Surrogate-model predictions for materials that may not exist (not simulated directly).

Calculations on Y4MnFe3O12 (Ibam) with ML-r2SCAN yield a hole mass of 2.88 m_e.

Calculations on Hf0.68B0.32 glass with ML-r2SCAN (remark: a learned potential made the glass; the modulus is about 15% above a fully relaxed glass's) yield a Young's modulus of 142 GPa.

With ML-r2SCAN, we obtain for cubic Sc7Sb (#225) a shear modulus of 34.7 GPa.

With ML-HSE06 + spin-orbit coupling, we obtain for an In0.1875Al0.8125As/In0.0625Al0.9375As0.4375P0.5625 heterostructure (substrate: GaAs0.25P0.75(110)) (remark: this method failed a lab check) a hole barrier from the first layer into the second of 0.52 eV.